Estimates, from a fitted model

# ML-estimated energy gap [eV]; ML-estimated enthalpy of formation ΔH_f [eV/at.]; ML-estimated thermal conductivity [W/(m K)]
Zn$_{0.91}$Mn$_{0.09}$S: 3.47, -1.03, 6.1
MgGa2SnSe6: 2.19, -0.81, 1.19
Ge$_2$Te$_2$P$_2$Se$_3$: 1.08, -0.18, 0.97
EuLiP$_{0.95}$As$_{0.05}$Se$_4$: 1.94, -1.11, 1.17
DyV2InO8: 3.17, -2.69, 4.89
SmZn$_3$As$_3$: 0.42, -0.65, 2.34
In$_{0.5}$B$_{0.5}$Se: 1.48, -0.33, 2.04
CaW2V2O12: 2.46, -2.43, 2.06
CsPb$_2$Cl$_{1.12}$Br$_{3.88}$: 3.83, -1.32, 0.292
TmOF: 7.12, -4.23, 5.4
K2AgGe0.1Sn0.9Se4: 1.79, -0.79, 0.52
Sn$_{0.92}$Pt$_{0.08}$I$_2$: 1.88, -0.47, 0.51
LiTmO$_2$: 6.18, -3.28, 5.2
LuZn$_{12}$S$_{11}$Br$_5$: 2.93, -1.12, 1.70
ScAlF6: 9.93, -4.08, 8.0
cubic Zn$_{1.92}$O$_{0.9}$N$_{0.162}$Br$_{0.018}$ (Pn$\bar{3}$m): 1.96, -0.91, 2.45
Fe$_{2.4}$Si$_{0.6}$O$_4$: 2.35, -2.00, 3.57
Zn$_{0.91}$Mg$_{0.09}$Ga$_2$Se$_4$: 2.48, -0.81, 3.19
ScSiAgS4: 2.47, -1.19, 1.13
DyTlSe2: 1.49, -1.51, 1.07
RbEuI3: 2.67, -1.82, 0.70
Y$_{0.9}$Dy$_{0.1}$MnO$_3$: 1.34, -3.03, 2.79
MgAlGaTe$_4$: 1.96, -0.67, 1.97
Y$_2$Ti$_2$Bi$_2$N$_2$O$_7$: 2.03, -2.46, 1.78
Ca$_3$Rb$_2$Hf$_3$GeS$_{12}$: 2.51, -1.78, 1.04
Cu$_2$Ir$_2$WO$_9$: 0.91, -1.18, 4.49
TaCu$_3$Sb$_4$: 0.87, -0.12, 19.5
Zn$_{0.13}$Cd$_{0.87}$S: 2.53, -0.81, 5.8
Ba$_2$GdIn$_{0.92}$Ga$_{0.08}$Se$_5$: 2.25, -1.83, 0.73
Dy0.95Sc0.05Bi2IO4: 2.06, -2.04, 1.26
CuZrN$_2$: 1.41, -0.94, 12.0
Mo2SO3: 1.72, -1.77, 17.3